ML estimates for known or invented materials (not calculations)

At the ML-r2SCAN level, SrZr2Bi2O8 [I-42m] (temperature: 300) shows a mean lattice thermal conductivity with one isotope of each element at 300 K by the Boltzmann equation in r2SCAN of 1.36 W/(m K).
According to ML-r2SCAN+rVV10, boron monoselenide [P3̄m1, No. 164] (temperature: 300) has a mean lattice thermal conductivity with one isotope of each element at 300 K by the Boltzmann equation in r2SCAN of 120 W/(m K).
According to ML-r2SCAN+rVV10, In2SiSe [I-42d] has a mean lattice thermal conductivity with one isotope of each element at 300 K by the Boltzmann equation in r2SCAN of 7.3 W/(m K).
At the ML-r2SCAN+rVV10 level, GdHg₇LiS₈Se₈Zn₇ [Cm, No. 8] (temp. 300 K) shows an isotopically pure lattice thermal conductivity of 0.70 W/(m K).
According to ML-r2SCAN, Ga₂HgS₃Se [P1, No. 1] (temp. 300 K) has an isotopically pure lattice thermal conductivity of 1.98 W/(m K).
At the ML-r2SCAN level, the cesium gadolinium cadmium sulfide CsGdCdS₃ [Cmcm, No. 63] (temperature: 300) shows a mean lattice thermal conductivity with one isotope of each element at 300 K by the Boltzmann equation in r2SCAN of 1.48 W/(m K).
According to ML-r2SCAN, CuGaGeTe [P1, No. 1] (temp. 300 K) has an isotopically pure lattice thermal conductivity of 8.6 W/(m K).
According to ML-r2SCAN, the strontium gallium sulfide Sr₃Ga₂S₆ [C2/c, No. 15] has a mean lattice thermal conductivity with one isotope of each element at 300 K by the Boltzmann equation in r2SCAN of 1.12 W/(m K).